{"compound": "amorphous 85CaO-15TeO2 (mol%)", "method": "ML-r²SCAN with HSE06's shift", "remark": "a learned potential made the glass; this method failed a lab check", "estimated Tauc band gap [eV]": 3.90}
{"compound": "amorphous Ta56P44 oxide", "method": "ML-r²SCAN+rVV10", "remark": "a learned potential made the glass", "gravimetric density [g cm⁻³]": 5.28}